Throughout this document, values are a machine-learned model's estimates of what the named functional would produce, not calculations or measurements. Some random noise has been added.

Surrogate HSE06 | the 1NN complex of the Co_i defect with a single Nb interstitial in La2O3 (P-3m1) (remark: all defects neutral) | defect-defect binding energy | about 2.1 eV
The surrogate HSE06 defect-defect binding energy for Al at a site normally held by Si and a single Zr interstitial side by side in SiC (F-43m) (remark: all defects neutral) is 4.58 eV.
Modelling the nearest-neighbour configuration of the Br_O substitutional defect and a single Cr interstitial in rutile TiO2 with surrogate HSE06, one finds that the binding energy (neutral pair relative to its separate neutral parts, positive if bound) is -0.2 eV.
In this work, the pairwise binding energy for a pair of adjacent defects in monolayer MoTe2 comprising Bi on the Mo sublattice and C substituting for Mo (remark: all defects neutral) at the surrogate HSE06 level is 1.29 eV.
Evaluating the pairing energy (isolated neutral defects minus neutral pair, positive if bound) for a defect pair in monoclinic HfO2 with one In atom in place of a host Hf atom next to Fe occupying one Hf site with surrogate HSE06 gives 0.37 eV.
System: a pair of adjacent defects in Ga2O3 (C2/m) comprising C at a site normally held by O and the Sr-on-Ga substitution; functional: surrogate HSE06; neutral binding energy (referenced to the two isolated neutral defects, positive if pairing is favoured): 1.2 eV.
Density functional theory with surrogate HSE06 puts the binding energy for a single C atom replacing O and one N atom in place of a host O atom side by side in cuprite Cu2O (remark: all defects neutral) at -0.5 eV.
